Estimated by a model fitted to DFT

formula, symmetry, system, theory, remark, result
c-Si, -, Zn on Si's site next to interstitial Mn, ML-HSE06, shallow levels aren't counted, ε(+1/0) − E_V 0.43 eV
C, Fd-3m, "Se on interstitial sites in the +2 charge state, diamond-cubic", ML-r2SCAN, -, kinetic barrier to long-range diffusion 5 eV
WSe2, P63/mmc, "0 state of interstitial Sn atoms, bulk 2H", ML-r2SCAN, -, migration enthalpy 1.32 eV
bulk hexagonal BN, -, Hf on B's site next to Re on B's site, ML-estimated HSE06, -, binding energy in the neutral charge state 1.7 eV
monoclinic HfO2, P21/c, Na_Hf-S_O pair, estimated HSE06, -, charge-conserving binding energy for Na_Hf(-3) + S_O(0) → Na_Hf–S_O(-3) 0.8 eV
sinoite (Si2N2O), -, C on O's site next to La on Si's site, surrogate HSE06, shallow levels aren't counted, thermodynamic +1/0 level above the valence band 1.61 eV
Y3Al5O12, Ia-3d, "interstitial As atoms carrying total charge +5, garnet", ML-estimated r2SCAN, -, kinetic barrier to long-range diffusion 1.74 eV
zinc-blende SiGe, F-43m, "Sn in place of one Ge atom paired with a missing Ge atom, an ordered alloy", ML-HSE06, -, complex binding energy with E_F at mid-gap 0.44 eV
4H-SiC, -, Ru on the C site beside a Na_C substitution, ML-predicted HSE06, shallow levels aren't counted, E(+2/+1) − E_VBM 1.29 eV
θ-Al2O3, -, one Sb atom in place of a host Al atom as a nearest neighbour of Re occupying one Al site, estimated HSE06, -, binding energy (positive if they attract) (between neutral defects) 0.51 eV
monoclinic ZrO2, P21/c, complex of Sn substituting for Zr and the Zr vacancy, surrogate HSE06, shallow levels aren't counted, transition level above valence band (-2/-4) 2.03 eV
α-GaN, -, tin incorporated on the gallium sublattice paired with an interstitial vanadium atom, ML-HSE06, shallow levels aren't counted, (2+/3+) triple donor level above the valence band 1.53 eV
3C-GaP, -, complex of cadmium replacing a gallium atom and a Se_P substitution, ML-predicted HSE06, -, binding energy (positive if they attract) (Fermi level at mid-gap) 0.58 eV
HfZrO4, Pc, "complex of substitutional iron on the hafnium sublattice and a sodium atom occupying a hafnium site, an ordered alloy", ML-estimated HSE06, -, energy released by the reaction Fe_Hf(-2) + Na_Hf(-3) → Fe_Hf–Na_Hf(-5) -0.77 eV
2H-WS2, P63/mmc, "Na at a W site paired with an extra, interstitial Mn atom", surrogate HSE06, -, binding energy of the complex formed via Na_W(-2) + Mn_i(+1) → Na_W–Mn_i(-1) 2.75 eV
germanium, -, Si on Ge's site next to interstitial C, ML-estimated HSE06, -, binding energy (positive if they attract) (Fermi level at the valence band's top) 0.39 eV